Surrogate-model predictions

{"compound": "β-Si3N4", "system": "substitutional Ge on the Si site in the first coordination shell of substitutional Be on the Si site", "method": "ML-predicted HSE06", "binding energy of the complex formed via Be_Si(-1) + Ge_Si(0) → Be_Si–Ge_Si(-1) [eV]": 0.05}
{"compound": "α-quartz SiO2", "system": "Mg_Si substitutional defect paired with P on the O sublattice at nearest-neighbour distance", "method": "ML-predicted HSE06", "binding energy (positive if they attract) (Mg_Si(-2) + P_O(0) → Mg_Si–P_O(-2)) [eV]": 0.61}
{"compound": "α-Al2O3", "system": "complex of cadmium on the aluminum site and nitrogen at an oxygen site", "method": "ML-HSE06", "remark": "shallow levels aren't counted", "ε(+4/+3) above the valence band maximum [eV]": 0.23}
{"compound": "zinc-blende ZnS", "space_group": "F-43m", "system": "Ba on the Zn site paired with P at a S site", "method": "ML-estimated HSE06", "binding energy (positive if they attract) (Ba_Zn(0) + P_S(0) → Ba_Zn–P_S(0)) [eV]": 0.3}
{"compound": "SiC", "system": "K_Si + V_Si complex carrying total charge -1, 3C", "method": "ML-estimated HSE06", "migration barrier [eV]": 4.65}
{"compound": "InGaZnO4", "space_group": "P2/m", "system": "nearest-neighbor pair of Mg replacing a Zn atom and Hf on the Zn site, an ordered alloy", "method": "estimated HSE06", "equilibrium binding energy at mid-gap [eV]": 0.08}
{"compound": "rock-salt MgO", "system": "Fe substituting for Mg paired with the Y_Mg substitutional defect at nearest-neighbour distance", "method": "surrogate HSE06", "remark": "shallow levels aren't counted", "ε(+2/+1) referenced to the valence band edge [eV]": 2.91}
{"compound": "bixbyite In2O3", "system": "W substituting In and migrating via a In vacancy in charge state -2", "method": "ML-predicted r2SCAN", "rate-limiting migration barrier [eV]": 3.08}
{"compound": "Si", "space_group": "Fd-3m", "system": "diffusing Hf interstitials in the +2 charge state, diamond-cubic", "method": "surrogate r2SCAN", "diffusion barrier [eV]": 1.97}
{"compound": "hexagonal GeO2", "system": "P replacing a Ge atom paired with a Na_i interstitial", "method": "ML-HSE06", "defect-pair binding energy for P_Ge(+1) + Na_i(+1) → P_Ge–Na_i(+2) [eV]": -0.71}
{"compound": "beta-Ga2O3", "space_group": "C2/m", "system": "interstitial copper beside hafnium at a gallium site", "method": "ML-estimated HSE06", "remark": "shallow levels aren't counted", "transition level above valence band (+3/+2) [eV]": 1.44}
{"compound": "WSe2", "space_group": "P63/mmc", "system": "migration of interstitial Ta, bulk 2H, charge +1", "method": "ML-estimated HSE06", "migration energy [eV]": 1.72}
{"compound": "AlN", "space_group": "P63mc", "system": "+2 state of diffusing Pd interstitials, wurtzite", "method": "ML-predicted r2SCAN", "migration barrier [eV]": 1.57}
{"compound": "InP", "space_group": "F-43m", "system": "Ti migration by the interstitial mechanism, zinc-blende, charge 0", "method": "ML-predicted r2SCAN", "diffusion barrier [eV]": 1.21}
{"compound": "monoclinic HfO2", "system": "complex of Te at an O site and an extra, interstitial H atom", "method": "estimated HSE06", "remark": "shallow levels aren't counted", "thermodynamic +7/+5 level above the valence band [eV]": 0.68}
{"compound": "2H-MoS2", "space_group": "P63/mmc", "system": "Lu on Mo's site next to a vacancy of Mo", "method": "ML-estimated HSE06", "binding energy of the -3 complex [eV]": 0.19}